# Predictions of a model fitted to DFT for real and hypothetical materials

Within ML-r²SCAN+rVV10 with HSE06 band edges, the cubic YPtSb(110)/tetragonal ZrO2(100) heterojunction is found to have a barrier height for electrons going from ZrO2 to YPtSb of -0.71 eV.